Formula & Symmetry & System & Functional & Formation enthalpy [eV] \\
\hline
NiLaBN & P4/nmm & V$_{\mathrm{B}}^{0}$ center, B-rich growth conditions & ML-r²SCAN & 2.0 \\
InZnAgTe$_{3}$ & Pmc2$_{1}$ & V$_{\mathrm{Ag}}^{0}$ center, Ag-rich growth conditions & ML-r2SCAN+rVV10 & 0.4 \\